compound	space group	case	theory	remark	result
GaTi–a-Al₂O₃ interface	-	-	ML-r2SCAN	a learned potential made the glass; this method failed a lab check	eWF 4.01 eV
K2AgAu4I7	P-42m	at 300 K	ML-r2SCAN	-	phonon thermal conductivity of the isotopically pure crystal 0.240 W/(m K)